Estimated by a model fitted to DFT

formula; space group; case; theory; remark; result
GaAs; -; S–C defect pair (S(As)–C(i)); ML-predicted HSE06; shallow levels aren't counted; (+/0) thermodynamic transition level below the conduction band edge 0.7 eV
monoclinic HfO2; P2_1/c, no. 14; Li–N defect pair (Li(Hf)–N(i)); ML-predicted HSE06; shallow levels aren't counted; (3+/2+) thermodynamic transition level below the conduction band edge 5.18 eV